formula & symmetry & case & method & migration barrier [eV] \\
\hline
HfGe$_{3}$O$_{8}$ & P$\bar{1}$, triclinic & V$_{O}$ migration, ion charge: -2, path: the easiest & ML-r²SCAN on a learned potential's paths & 1.1 \\